Calculated results with some random noise added

| Formula | Symmetry | System | Functional | Remark | Result |
|---|---|---|---|---|---|
| monoclinic aluminium oxide (Al₂O₃) | C2/m, no. 12 | interstitial Zr diffusion, θ-phase, +4 charge state | approximate HSE | r2SCAN's barrier changed by +0.51 eV from the smaller supercell to the larger, so it may not be converged in the cell's size; In r2SCAN a form with the displaced host atom further from the guest, or the host further rearranged, lies up to 0.3 eV below the lowest compact form | migration energy barrier along the [0 1 0] direction 1.96 eV |
| wurtzite AlN | P63mc | B on Al's site next to Be on Al's site | approximate HSE | - | (0/-1) CTL above the VBM 1.48 eV |